Estimated by a model fitted to DFT

According to ML-predicted r2SCAN+rVV10, hexagonal TaSi₂(101̄0) grown on rhombohedral PdCoO₂(0001) has a work of separation of 5.1 J/m².